Properties predicted by machine learning for known or invented materials (not simulated directly):

[ML-r²SCAN] CsAuTe in Pmma, #51, Cs_Au + Au_Cs antisite pair, charge: 0: formation energy of a pair of neighbouring anti-site defects = 2.0 eV
[ML-r²SCAN] Co4Cu3Ni9P16 in P2_1/m, #11, Co_Ni + Ni_Co antisite pair, charge: 0: formation energy of a pair of neighbouring anti-site defects = 0.1 eV
[ML-r²SCAN] Sr7Ru8O24 in P4/mmm, Ru and Sr on each other's sites, charge: 0: formation energy of a pair of neighbouring anti-site defects = 4.5 eV
[ML-r²SCAN] Mg2Rh5B4 in Fmmm, #69, B_Rh + Rh_B antisite pair, charge: 0: formation energy of a pair of neighbouring anti-site defects = 2.4 eV
[ML-r²SCAN] Li6Ba2Mg in C2/m, #12, Ba_Mg + Mg_Ba antisite pair, charge: 0: formation energy of a pair of neighbouring anti-site defects = 0.8 eV
[ML-r²SCAN] La5Al3 in I4/mcm, #140, Al_La + La_Al antisite pair, charge: 0: formation energy of a pair of neighbouring anti-site defects = 1.2 eV
[ML-r²SCAN] CsS2 in C2/c, #15, Cs_S + S_Cs antisite pair, charge: 0: formation energy of a pair of neighbouring anti-site defects = 2.9 eV
[ML-r²SCAN] Bi2Cu2O2SeS in P4mm, #99, Bi_Cu + Cu_Bi antisite pair, charge: 0: formation energy of a pair of neighbouring anti-site defects = 2.9 eV
[ML-r²SCAN] Sc5CS4 in I4/m, #87, C_Sc + Sc_C antisite pair, charge: 0: formation energy of a pair of neighbouring anti-site defects = 10.1 eV
[ML-r²SCAN] K3Ir2H9 in P6_3/mmc, #194, Ir_H + H_Ir antisite pair, charge: 0: formation energy of a pair of neighbouring anti-site defects = 3.3 eV
[ML-r²SCAN] Co3Be2Si in P-3m1, #164, Si_Co + Co_Si antisite pair, charge: 0: formation energy of a pair of neighbouring anti-site defects = 2.0 eV
[ML-r²SCAN] Sc3Pd4Ge in Im-3m, #229, Ge_Pd + Pd_Ge antisite pair, charge: 0: formation energy of a pair of neighbouring anti-site defects = 0.7 eV
[ML-r²SCAN] La3TaO7 in Pnma, #62, La_Ta + Ta_La antisite pair, charge: 0: formation energy of a pair of neighbouring anti-site defects = 2.5 eV
[ML-r²SCAN] ZnCu4Sn in F-43m, #216, Zn_Sn + Sn_Zn antisite pair, charge: 0: formation energy of a pair of neighbouring anti-site defects = 0.4 eV
[ML-r²SCAN] Sr6ZrO8 in Fm-3m, #225, Sr_Zr + Zr_Sr antisite pair, charge: 0: formation energy of a pair of neighbouring anti-site defects = 2.3 eV
[ML-r²SCAN] Ru7IrS16 in Immm, #71, Ir_Ru + Ru_Ir antisite pair, charge: 0: formation energy of a pair of neighbouring anti-site defects = 0.0 eV